Surrogate-model predictions for possibly hypothetical materials

monoclinic NaAl4O5(OH)3 in Cm, #8; ML-r²SCAN (remark: without LO-TO splitting); top zone-centre optical mode 3052 cm^-1
melt-quenched amorphous Si–Ca–O–N (26.8 at.% Si, 13.2 at.% Ca, 46.9 at.% O and 13.2 at.% N); ML-r2SCAN+rVV10 (remark: a learned potential made the glass); dens. 2.76 g cm⁻³
monoclinic TlSnVBr6 in C2, #5; ML-HSE06; predicted bandgap energy 1.63 eV
GaAs (110) covered by LaC2; ML-r2SCAN with HSE06 band edges (remark: this method failed a lab check); n-type Schottky barrier height 0.48 eV
Ir (001)/BaO (110) stack; ML-r2SCAN+rVV10 with HSE06 band edges; n-type Schottky barrier height 1.04 eV
monoclinic C8H10Mn3N8O10 in P2_1/c, #14; ML-r2SCAN+rVV10; CBM effective mass 11.9 m_e
trigonal Ni4Sb9 in P3, #143; ML-r2SCAN+rVV10; mean linear CTE at 300 K 11.1 ppm/K
Si0.21875Ge0.6875Sn0.09375/ZnSTe (50% Te) heterostructure on AlP(001); ML-HSE06 + spin-orbit coupling (remark: this method failed a lab check); electron barrier from Si0.21875Ge0.6875Sn0.09375 into ZnS0.5Te0.5 0.39 eV
tetragonal Mg2Mn3Ga5Cu in P4/mmm, #123, neutral vacant Ga site (VGa), Ga-rich growth conditions; ML-r²SCAN; ΔEf 1.02 eV
hexagonal Pt4CuInBi3(11-22) surface in P-6m2, #187; ML-r²SCAN; γ_surf 0.76 J/m^2
melt-quenched amorphous Ba–W–Ti–Si–O (12.5 at.% Ba, 10.8 at.% W, 8.5 at.% Ti, 2 at.% Si and 66.1 at.% O); ML-r2SCAN with HSE06's shift (remark: a learned potential made the glass; this method failed a lab check); predicted optical band gap Eg from the Tauc plot 4.47 eV
CaZrO3 in Pnma, interstitial O; ML-r2SCAN with HSE06 band edges (remark: further charges may be stable); (+/0) level relative to the valence band maximum 1.00 eV